Estimated by a model fitted to DFT

According to estimated HSE06, As on Hf's site next to C on O's site in HfZrO4 (Pc) (an ordered alloy) (remark: shallow levels aren't counted) has a transition level above valence band (-3/-5) of 5.18 eV.
According to ML-HSE06, lithium in place of one hafnium atom next to tantalum in place of one hafnium atom in HfO2 (Pca21) (remark: shallow levels aren't counted) has a thermodynamic charge transition level (-2/-3) from the valence band of 5.24 eV.
According to ML-HSE06, a complex of the O_i defect and one Al atom in place of a host Zr atom at nearest-neighbour separation in monoclinic ZrO2 (P21/c) (remark: shallow levels aren't counted) has a +1/0 thermodynamic level (from VBM) of 1.45 eV.